Approximate values from a learned model for known or invented materials:

Calculations on the (100) facet of Li2MnHgP2 (space group F-43m, No. 216) with ML-r2SCAN+rVV10 yield an ionization potential (IP) of 3.89 eV. Calculations on the CuGaS2(110)/ZrCoBi(100) interface, lattice match 2 with ML-r2SCAN+rVV10 with HSE06 band edges yield a valence band discontinuity ΔE_v (positive if higher in CuGaS2) of -0.47 eV. With ML-DFT (r2SCAN), we obtain for Au4ZnSn (space group P4/mmm, No. 123) a formation enthalpy of -0.06 eV per atom. With ML-r2SCAN+rVV10, we obtain for the ZrTe2/single-layer Bi2Te3 junction a work per unit area to rigidly separate the interface of 0.25 J/m2. With ML-DFT (r2SCAN), we obtain for the (131) facet of Mg4Si7O18 (space group Cccm, No. 66) a specific surface energy of 1.43 J/m2. With ML-r2SCAN with HSE06 band edges, we obtain for a WSi2/6H-SiC(0001) stack (remark: this method failed a lab check) a Schottky barrier to the conduction band of 1.55 eV. Calculations on the (103) facet of SnGa5Ag2 (space group Immm, No. 71) with ML-RPBE yield an E_ad of H using RPBE of 0.36 eV. With ML-r2SCAN+rVV10 with HSE06 band edges, we obtain for the Ge2As2Te5(0001)/Hf2N2S(0001) interface a valence band discontinuity ΔE_v (positive if higher in Ge2As2Te5) of 0.81 eV. Calculations on the LaRu2(110)/BaSnF6(01-12) interface with ML-r2SCAN+rVV10 with HSE06 band edges (remark: this method failed a lab check) yield a Schottky barrier to the conduction band of 0.64 eV. Calculations on the (012) facet of Zr5AuBi3 (space group Pmmm, No. 47) with ML-DFT (r2SCAN) yield an electron work function of 3.83 eV. With ML-r2SCAN+rVV10, we obtain for Re(0001) on a CoSi(110) substrate (remark: this method failed a lab check) an ideal work of separation of 4.19 J/m2. Calculations on the H interstitial in yttrium orthovanadate (space group Cmcm, No. 63) (in the growth that favours it most) with ML-r2SCAN with HSE06 band edges (remark: further charges may be stable) yield an E_form (E_F at midgap) of -0.02 eV.